At the ML-HSE06+SOC level, the Ga0.6875In0.3125Sb–GaP heterointerface grown on In0.1875Al0.8125Sb(001) shows an estimated band gap of In0.3125Ga0.6875Sb of 0.28 eV.

At the ML-HSE06+SOC level, the Hg0.125Zn0.375Mg0.5S0.4375Se0.5625–AlAs heterointerface grown on AlAs(001) shows an estimated band gap of Hg0.125Zn0.375Mg0.5S0.4375Se0.5625 of 2.6 eV.

At the ML-HSE06+SOC level, the HgTe0.5S0.5–AlSb0.5625As0.4375 heterointerface grown on InP(110) shows an estimated band gap of HgS0.5Te0.5 of 0.22 eV.

At the ML-HSE06+SOC level, the GaSb0.3125As0.6875–Al0.0625Ga0.9375As0.75Sb0.25 heterointerface grown on In0.375Al0.625As(001) shows an estimated band gap of GaAs0.6875Sb0.3125 of 0.7 eV.

According to ML-HSE06+SOC, the Ga0.4375Al0.5625As–In0.25Al0.3125Ga0.4375As0.0625P0.9375 heterointerface grown on GaP(001) has an estimated band gap of Al0.5625Ga0.4375As of 1.5 eV.

According to ML-HSE06+SOC, the Ge0.5Si0.5–GaP0.125As0.875 heterointerface grown on GaAs(001) has an estimated band gap of Si0.5Ge0.5 of 0.9 eV.

According to ML-HSE06+SOC, In0.4375Ga0.5625As/In0.25Al0.75As0.1875Sb0.8125 on In0.625Al0.375As(001) has an estimated band gap of In0.4375Ga0.5625As of 0.53 eV.

At the ML-HSE06+SOC level, the InAs–Ga0.75Al0.25As heterointerface grown on In0.25Ga0.75As(001) shows an estimated band gap of InAs of 0.34 eV.

According to ML-HSE06+SOC, In0.1875Al0.8125As0.5P0.5/In0.0625Al0.9375As0.5P0.5 on GaAs(001) has an estimated band gap of In0.1875Al0.8125As0.5P0.5 of 2.0 eV.

According to ML-HSE06+SOC, the Ga0.75In0.25As–In0.6875Al0.3125As0.8125Sb0.1875 heterointerface grown on In0.6875Ga0.3125As(001) has an estimated band gap of In0.25Ga0.75As of 0.47 eV.

At the ML-HSE06+SOC level, the In0.5Ga0.5As0.125Sb0.875–In0.5625Al0.3125Ga0.125As0.5Sb0.5 heterointerface grown on GaSb(001) shows an estimated band gap of In0.5Ga0.5As0.125Sb0.875 of 0.27 eV.

At the ML-HSE06+SOC level, the In0.5625Al0.0625Ga0.375As–Al0.1875Ga0.8125As0.75Sb0.25 heterointerface grown on In0.75Al0.25As(001) shows an estimated band gap of In0.5625Al0.0625Ga0.375As of 0.53 eV.

According to ML-HSE06+SOC, the Al0.3125In0.6875As–GaSb0.375As0.625 heterointerface grown on InP(001) has an estimated band gap of In0.6875Al0.3125As of 1.0 eV.

According to ML-HSE06+SOC, the Zn0.4375Hg0.5625S–In0.1875Al0.6875Ga0.125P heterointerface grown on GaP0.8125Sb0.1875(001) has an estimated band gap of Hg0.5625Zn0.4375S of 1.4 eV.

According to ML-HSE06+SOC, the Ga0.0625In0.9375As–InP0.5625As0.4375 heterointerface grown on InP(110) has an estimated band gap of In0.9375Ga0.0625As of 0.36 eV.

According to ML-HSE06+SOC, the Ga0.0625In0.9375As–In0.1875Al0.25Ga0.5625As0.25Sb0.75 heterointerface grown on AlSb(001) has an estimated band gap of In0.9375Ga0.0625As of 0.18 eV.

At the ML-HSE06+SOC level, the AlN–Al0.625In0.375N heterointerface grown on In0.125Al0.75Ga0.125N(0001) shows an estimated band gap of AlN of 5.3 eV.

According to ML-HSE06+SOC, the Al0.375Ga0.625As0.4375P0.5625–InAs heterointerface grown on GaAs(001) has an estimated band gap of Al0.375Ga0.625As0.4375P0.5625 of 1.8 eV.

According to ML-HSE06+SOC, the Hg0.1875Zn0.8125S0.125Te0.875–AlAs heterointerface grown on InP(001) has an estimated band gap of Hg0.1875Zn0.8125S0.125Te0.875 of 1.3 eV.

According to ML-HSE06+SOC, GaAs/Si0.375Ge0.625 on In0.375Ga0.625As(001) has an estimated band gap of GaAs of 0.9 eV.

According to ML-HSE06+SOC, the CdSe–AlSb0.5As0.5 heterointerface grown on InP(001) has an estimated band gap of CdSe of 1.3 eV.

According to ML-HSE06+SOC, the In0.25Ga0.75As0.1875Sb0.8125–Ga0.6875In0.3125Sb heterointerface grown on GaSb(001) has an estimated band gap of In0.25Ga0.75As0.1875Sb0.8125 of 0.32 eV.

According to ML-HSE06+SOC, the Ga0.125In0.875As–Ga0.625Al0.375Sb heterointerface grown on InAs(001) has an estimated band gap of In0.875Ga0.125As of 0.27 eV.

According to ML-HSE06+SOC, the Al0.9375In0.0625Sb–AlSb heterointerface grown on InAs0.8125Sb0.1875(110) has an estimated band gap of In0.0625Al0.9375Sb of 1.5 eV.